A fitted model's guesses for possibly hypothetical materials (not simulated directly):

amorphous arsenic-selenium (12 at.% As and 88 at.% Se)
functional: ML-r2SCAN+D3
remark: a learned potential made the glass
predicted electronic gap not counting tail states: 1.62 eV

amorphous germanium-silicon-tellurium-selenium (31 at.% Ge, 9 at.% Si, 29 at.% Te and 31 at.% Se)
functional: ML-r2SCAN+D3
remark: a learned potential made the glass
predicted electronic gap not counting tail states: 1.26 eV

amorphous Mg20.2Si17.6Sr6.2O44.8N11.2
functional: ML-HSE
remark: a learned potential made the glass
predicted bandgap with tail states: 4.14 eV

amorphous As62Ta30Hf8 oxide
functional: ML-r²SCAN
remark: a learned potential made the glass
predicted bandgap with tail states: 3.52 eV

amorphous Ge57Si18Se25
functional: ML-r2SCAN+D3
remark: a learned potential made the glass
predicted electronic gap not counting tail states: 1.38 eV

amorphous Si60Ta23Sc11Y6 oxynitride with 6% N
functional: ML-HSE
remark: a learned potential made the glass
predicted bandgap with tail states: 4.61 eV

amorphous As12Sb3Se54Te31
functional: ML-r2SCAN+D3
remark: a learned potential made the glass
predicted electronic gap not counting tail states: 1.15 eV

amorphous As31Ge27Si14Te20Se8
functional: ML-r2SCAN+D3
remark: a learned potential made the glass
predicted electronic gap not counting tail states: 1.21 eV

amorphous La20.2Si16.5O63.3
functional: ML-HSE
remark: a learned potential made the glass
predicted bandgap with tail states: 5.63 eV

amorphous Ge34S66
functional: ML-r2SCAN+D3
remark: a learned potential made the glass
predicted electronic gap not counting tail states: 2.30 eV

amorphous Si33.2Sc1.4La1.4O50.5N13.4
functional: ML-HSE
remark: a learned potential made the glass
predicted bandgap with tail states: 4.63 eV

amorphous Sb16Ge7Al9Se68
functional: ML-r2SCAN+D3
remark: a learned potential made the glass
predicted electronic gap not counting tail states: 1.51 eV